Machine-learning estimates, not calculations

Crystal  Theory  Remark  Work of separation W_sep [J/m2]
Pm-3m BaNbO3(110) on a Fm-3m K2Te(110) substrate  ML-r²SCAN+rVV10  this method failed a lab check: work of separation  0.82